Neural-network predictions

## ordered Ga₀.₅Al₁.₅O₃ in R3, no. 146, hydrogen in an interstitial position (Hᵢ)
an ML model of the study of a defect (r2SCAN, against HSE06's band edges) results
remark: further charges may be stable
ΔHf of the defect at EF = E_VBM + Eg/2 in its most favorable growth limit: 1.66 eV

## FeAlCrO₄ in C2/c, no. 15, (001) slab, from the bulk band edges
ML-r2SCAN+U results
VBM depth below vacuum: 4.69 eV

## Hf3MnIr2 in Cmmm
ML-r²SCAN results
Drude plasma frequency: 4.13 eV

## Cu(001)/LiF(110)
ML-r2SCAN+rVV10 results
remark: this method failed a lab check
interfacial work of separation: 0.55 J/m2

## SnIrSi in Pnma, no. 62
ML-r²SCAN results
estimated VBM–CBM gap: 0.00 eV

## Ta₄Ag₃Al₄H₂ in P-3m1, no. 164
ML-r2SCAN, quasi-harmonic to first order results
r2SCAN-calculated average linear thermal expansivity at room temperature: 11.0 ppm/K

## Ni(111) on B-ended ScB2(11−21) (aluminium diboride structure)
ML-r2SCAN+rVV10 results
remark: this method failed a lab check
interfacial work of separation: 4.65 J/m2

## CoMg in contact with HfSiO₄
ML-r²SCAN results
remark: a learned potential made the glass; this method failed a lab check
effective work function (EWF): 3.70 eV